Machine-learning estimates for real and hypothetical materials (not first-principles results).

When a neutral vacant platinum site in V5Pt intermetallic (#65) (Pt-rich limit) is calculated with ML-r2SCAN meta-GGA, the energy of formation is 4.61 eV.
When a neutral N vacancy in Mg2CaBN3 (P63/mmc) (N-rich) is calculated with ML-r2SCAN meta-GGA, the energy of formation is 3.88 eV.
When a neutral vacant oxygen site in AlO(OH) (#8) (O-rich limit) is calculated with ML-DFT-LDA, the energy of formation is 4.50 eV.
We ran ML-r2SCAN meta-GGA on a neutral vacant titanium site in titanium carbide TiC (#225) (Ti-rich limit) and found that its energy of formation is 8.07 eV.
When a neutral vacant iridium site in IrPt intermetallic (#92) (Ir-rich limit) is calculated with ML-r2SCAN meta-GGA, the energy of formation is 0.71 eV.
When a neutral vacant tellurium site in copper titanium telluride CuTi5Te10 (#8) (Te-rich limit) is calculated with ML-r2SCAN meta-GGA, the energy of formation is 1.98 eV.
We ran ML-DFT (PBEsol) on a neutral vacant nitrogen site in scandium tantalum nitride Sc4TaN5 (#87) (N-rich limit) and found that its energy of formation is 4.02 eV.
We ran ML-r2SCAN meta-GGA on a neutral vacant sulfur site in rubidium vanadium sulfide RbV2S4 (#166) (S-rich limit) and found that its energy of formation is 1.89 eV.
We ran ML-HSE06 hybrid DFT on a neutral O vacancy in SmYGe2O7 (P21/c) (O-rich) and found that its energy of formation is 3.46 eV.
We ran ML-r2SCAN meta-GGA on a neutral vacant platinum site in NaPt2Ga4 intermetallic (#62) (Pt-rich limit) and found that its energy of formation is 2.08 eV.
When a neutral vacant oxygen site in SrAcMgSbO6 (#131) (O-rich limit) is calculated with ML-r2SCAN meta-GGA, the energy of formation is 4.62 eV.
When a neutral vacant nitrogen site in Hf7Zr7Mo2P8N8 (#46) (N-rich limit) is calculated with ML-r2SCAN meta-GGA, the energy of formation is 2.83 eV.
When a neutral vacant fluorine site in lithium yttrium fluoride LiYF4 (#88) (F-rich limit) is calculated with ML-r2SCAN meta-GGA, the energy of formation is 7.11 eV.
When a neutral vacant tellurium site in Ga2CoBi4Te8Pt4 (#119) (Te-rich limit) is calculated with ML-r2SCAN meta-GGA, the energy of formation is 2.10 eV.
We ran ML-r2SCAN meta-GGA on a neutral vacant oxygen site in lithium plutonium oxide LiPu4O12 (#12) (O-rich limit) and found that its energy of formation is 1.08 eV.
We ran ML-r2SCAN meta-GGA on a neutral vacant oxygen site in scandium titanium oxide Sc4Ti3O12 (#115) (O-rich limit) and found that its energy of formation is 5.07 eV.
We ran ML-r2SCAN meta-GGA on a neutral B vacancy in SrRh3B2 (P6/mmm) (B-rich) and found that its energy of formation is 1.08 eV.
We ran ML-r2SCAN meta-GGA on a neutral vacant vanadium site in vanadium cobalt boride VCoB3 (#63) (V-rich limit) and found that its energy of formation is 2.99 eV.
When a neutral vacant oxygen site in YBi7Cr2Te2O24 (#1) (O-rich limit) is calculated with ML-r²SCAN+U, the energy of formation is 1.15 eV.
When a neutral vacant oxygen site in GaPO4 (#152) (O-rich limit) is calculated with ML-r2SCAN meta-GGA, the energy of formation is 4.39 eV.
We ran ML-r2SCAN meta-GGA on a neutral vacant oxygen site in alpha-CdCrO4 (O-rich limit) and found that its energy of formation is 3.46 eV.
When a neutral vacant boron site in Ti6Si2Ni5SnB2 (#225) (B-rich limit) is calculated with ML-r2SCAN meta-GGA, the energy of formation is 2.33 eV.
We ran ML-r2SCAN meta-GGA on a neutral vacant selenium site in Cu7PSe6 (#33) (Se-rich limit) and found that its energy of formation is 1.33 eV.
We ran ML-r²SCAN+rVV10 on a neutral vacant selenium site in Te2Ac2Se5 (#164) (Se-rich limit) and found that its energy of formation is 1.07 eV.
When a neutral vacant gallium site in CaNi8Ga4 intermetallic (#139) (Ga-rich limit) is calculated with ML-r2SCAN meta-GGA, the energy of formation is 2.23 eV.
When a neutral N vacancy in Sm2YSc3N6 (P1) (N-rich) is calculated with ML-r2SCAN meta-GGA, the energy of formation is 2.73 eV.
We ran ML-r2SCAN meta-GGA on a neutral vacant nitrogen site in calcium cobalt nitride CaCo2N2 (#140) (N-rich limit) and found that its energy of formation is 1.46 eV.
When a neutral vacant rhodium site in rhodium iridium silicide RhIr3Si4 (#47) (Rh-rich limit) is calculated with ML-r2SCAN meta-GGA, the energy of formation is 1.48 eV.
We ran ML-r²SCAN+rVV10 on a neutral vacant selenium site in copper aluminum selenide CuAlSe2 (#115) (Se-rich limit) and found that its energy of formation is 3.31 eV.
We ran ML-r²SCAN+rVV10 on a neutral vacant silver site in Ag2SnTeS2 (#44) (Ag-rich limit) and found that its energy of formation is 0.56 eV.
We ran ML-r2SCAN meta-GGA on a neutral Co vacancy in Pd8Co (I4/mmm) (Co-rich) and found that its energy of formation is 1.40 eV.
When a neutral vacant tin site in Zr5Sn4 intermetallic (#62) (Sn-rich limit) is calculated with ML-r2SCAN meta-GGA, the energy of formation is 3.01 eV.